Estimates, from a fitted model

ML-estimated Vickers hardness [GPa]:
Sr3Pt4 3.4
KSmW3Se8 3.2
Ti6Tl5AgSe26.94S0.06 1.3
FeTeS 5.1
TaOPtW 9
HfGe2Au 3.0
TiRu0.1442C0.8168 16
Ti5SiB2 16
GdYRh2I 2.9
Pr2Ni14B 6.1
Hf0.97Zr0.03N0.96 24
Ba2SnAs4S10 1.4
FeCoCuPd 2.4
Ti0.31Al0.69N 25
Na2Ni2B5PO13 7.7
Pb0.95Fe0.05Nb1.95Ti0.05Ta0.01O6 4.6